Surrogate-model predictions

Ni2B(110) (I4/mcm)/RuAl(111) (Pm-3m) stack; ML-r2SCAN+rVV10; work of separation: 5.76 J/m²
TiN(100) (Fm-3m)/PbF4(001) (I4/mmm) stack; ML-r2SCAN+rVV10 (remark: this method failed a lab check: work of separation); work of separation: 2.74 J/m²
Pnma PdGe(111) on P63/mmc Ta4AlC3(0001); ML-r2SCAN+rVV10; work of separation: 3.86 J/m²
YPt3(100) (Pm-3m)/LuPd(111) (Pm-3m) stack; ML-r2SCAN+rVV10; work of separation: 4.2 J/m²
Pd(111) on V-ended VB2(0001) (aluminium diboride structure); ML-r2SCAN+rVV10 (remark: this method has passed no lab check, and failed one on pairs that react); work of separation: 5.27 J/m²
BaPd(111) (Cmcm)/IrO2(110) (P4_2/mnm) stack; ML-r2SCAN+rVV10; work of separation: 2.55 J/m²
TbMg(110) (Pm-3m)/Gd2BiO2(103) (I4/mmm) stack; ML-r2SCAN+rVV10; work of separation: 1.41 J/m²
Nb-terminated Nb2AlC(0001) with a Ba(110) overlayer; ML-r2SCAN+rVV10 (remark: this method has passed no lab check, and failed one on pairs that react); work of separation: 2.03 J/m²
Pmna PdP2O6(010) on Fm-3m GeTe(100); ML-r2SCAN+rVV10; work of separation: 0.58 J/m²
Ag(001) on Y2Si2O7(111) (thortveitite structure); ML-r2SCAN+rVV10 (remark: this method failed a lab check: a work of adhesion's change between two substrates); work of separation: 0.67 J/m²
I4/mmm TiH2(101) on P63mc AlN(11-20); ML-r2SCAN+rVV10 (remark: this method failed a lab check: work of separation); work of separation: 1.65 J/m²
HoMg(100) (Pm-3m)/Pd(100) (Fm-3m) stack; ML-r2SCAN+rVV10; work of separation: 4.44 J/m²
Pt(100) (Fm-3m)/CrO2(100) (P4_2/mnm) stack; ML-r2SCAN+rVV10; work of separation: 1.73 J/m²
NiGe(011) (Pnma)/Na(100) (Im-3m) stack; ML-r2SCAN+rVV10; work of separation: 1.42 J/m²
SrHCl(001) (P4/nmm)/AlGaAs2(100) (P-4m2) [zincblende (110)] stack; ML-r2SCAN+rVV10; work of separation: 0.2 J/m²
V-terminated SrVO3(001) with a Sr(111) overlayer; ML-r2SCAN+rVV10 (remark: this method has passed no lab check, and failed one on pairs that react); work of separation: 2.26 J/m²
Ta(110) (Im-3m)/MoB(001) (I4_1/amd) stack; ML-r2SCAN+rVV10; work of separation: 5.49 J/m²
ZrSi2(010) (Cmcm)/Ba2BiSbO6(11-20) (R-3) stack; ML-r2SCAN+rVV10 (remark: this method failed a lab check: work of separation); work of separation: 2.89 J/m²
P4/mmm CuAu(001) on I4/m Nb5Se4(100); ML-r2SCAN+rVV10; work of separation: 1.34 J/m²
AuSn(0001) (P6_3/mmc)/CaCd2P2(0001) (P-3m1) stack; ML-r2SCAN+rVV10 (remark: this method failed a lab check: work of separation); work of separation: 1.82 J/m²
Ir(111) (Fm-3m)/Mg(0001) (P6_3/mmc) stack; ML-r2SCAN+rVV10; work of separation: 3.56 J/m²
SrS(100) (Fm-3m)/BaMgF4(010) (Cmc2_1) stack; ML-r2SCAN+rVV10; work of separation: 0.73 J/m²
AcOCl(001) (P4/nmm)/NbRuSb(100) (F-43m) stack; ML-r2SCAN+rVV10; work of separation: 1.06 J/m²
Cmcm CsCuO(100) on F-43m LiZnN(110); ML-r2SCAN+rVV10; work of separation: 0.84 J/m²